Task: estimate the ML-HSE06 with spin–orbit coupling result for the In₀.₇₅Ga₀.₂₅As₀.₉₃₇₅P₀.₀₆₂₅/In₀.₄₃₇₅Al₀.₄₃₇₅Ga₀.₁₂₅As heterojunction (substrate: InP(001)) (remark: this method failed a lab check).
Answer: CBO (In₀.₄₃₇₅Al₀.₄₃₇₅Ga₀.₁₂₅As relative to In₀.₇₅Ga₀.₂₅As₀.₉₃₇₅P₀.₀₆₂₅) 0.54 eV

Task: estimate the ML-r2SCAN meta-GGA result for a ZnTh₂(105) slab (I4/mmm, #139).
Answer: γ_surf 1.22 J/m^2